{"compound": "Sr4In6Ag3Sn2Ge16W", "space_group": "R-3m, rhombohedral", "method": "ML-r²SCAN", "plasma frequency [eV]": 1.94}
{"compound": "(111)-oriented NbGe surface", "space_group": "Fm-3m, cubic", "method": "ML-r²SCAN", "adsorption energy of C by r2SCAN [eV]": 2.42}
{"compound": "ScAlF6", "space_group": "Fm-3m, cubic", "system": "Al_Sc + Sc_Al antisite pair, charge: 0", "method": "ML-r²SCAN", "energy to exchange two nearby atoms [eV]": 1.69}
{"compound": "KxAg1−xNbO3 (x = 0.5)/SrHfO3 heterostructure (substrate: KTaO3(001))", "method": "an ML model of a dielectric-dependent hybrid + SOC", "remark": "this method failed a lab check", "hole barrier from the first layer into the second [eV]": 0.75}
{"compound": "cubic ScPt(110) contact to enargite-type Cu3PSe4(010)", "method": "ML-r2SCAN+rVV10 with HSE06 band edges", "remark": "this method failed a lab check", "electron barrier [eV]": 0.49}
{"compound": "In0.0625Al0.5625Ga0.375As/In0.3125Ga0.6875As0.9375P0.0625 heterostructure (substrate: InP(001))", "method": "ML-HSE06 + SOC", "remark": "this method failed a lab check", "electron barrier from the first layer into the second [eV]": -0.66}
{"compound": "Nd3NiGaS7", "space_group": "P63", "method": "ML-r²SCAN", "static dielectric constant": 15.8}
{"compound": "I41/amd Mg2NF(101) on P-421m BaS3(101)", "method": "ML-r2SCAN+rVV10 with HSE06 band edges", "valence offset (film less substrate) [eV]": 0.20}
{"compound": "(211)-oriented RbCo6Ga8 surface", "space_group": "P4/mmm, tetragonal", "method": "ML-r²SCAN", "work function [eV]": 3.63}
{"compound": "V3Sn", "space_group": "Pm-3m", "system": "neutral Sn vacancy, Sn-rich", "method": "ML-r²SCAN", "formation energy [eV]": 3.56}
{"compound": "(001)-oriented MnZnGa surface", "space_group": "P4/nmm, tetragonal", "method": "ML-r²SCAN", "work function [eV]": 4.23}
{"compound": "Cu4ZnS3", "space_group": "C2, monoclinic", "system": "Zn vacancy defect, in the growth that favours it most", "method": "ML-r2SCAN with HSE06 band edges", "remark": "further charges may be stable", "formation energy with Fermi level in mid gap [eV]": 0.10}
{"compound": "PtGe2 on CdTe(001)", "method": "ML-r²SCAN", "interface energy [J/m²]": 0.72}
{"compound": "BaLaBS4", "space_group": "P21/m, monoclinic", "system": "at 300 K", "method": "ML-r²SCAN", "isotopically pure lattice thermal conductivity [W/(m K)]": 1.01}
{"compound": "Mo4C", "space_group": "P2/m, monoclinic", "method": "ML-r²SCAN", "estimated band gap [eV]": 0.00}
{"compound": "Y3In3ZrSe8", "space_group": "R-3m", "system": "temperature: 300", "method": "ML-r2SCAN+rVV10", "mean lattice thermal conductivity with one isotope of each element at 300 K by the Boltzmann equation in r2SCAN [W/(m K)]": 0.85}